ML-HSE06 predicts that Hf2CuNaF11 (010) (space group P-1, No. 2) (from the bulk band edges) has an ionization energy of 9.59 eV.
ML-HSE06 gives the (011) surface of MgSi2Se5 (space group Pnma) (from the bulk band edges) an ionization energy of 6.37 eV.
ML-HSE06 predicts that C10H8N2O5 (110) (space group Ima2, No. 46) (from the bulk band edges) has an ionization energy of 6.59 eV.
ML-r2SCAN predicts that Sc6PoB4O15 (100) (space group Pmn2_1, No. 31) (from the bulk band edges) has an ionization energy of 4.50 eV.